Estimates, from a fitted model

# ML-estimated elastic modulus [GPa]; ML-estimated volume per atom [Å³]
KH2C | 19.9 14.9
In0.5As1.5Se3 | 36.8 25
NbNi2 (No. 227) | 226 13.0
CoAu | 145 14.1
Ta0.87B1.8Y0.2 (No. 191) | 511 9.9